# Neural-network predictions

When the (011) surface of PdSi [Pnma] is calculated with an ML model of the study of adsorption in HSE06+D4 (starting from r2SCAN's structures), the adsorption energy of H by HSE06+D4 is -0.79 eV.